Approximate values from a learned model for materials that may not exist:

compound & method & remark & work of adhesion [J/m²] \\
\hline
bilayer of HgCdAsBr & ML-r2SCAN+rVV10 & this method failed a lab check & 0.36 \\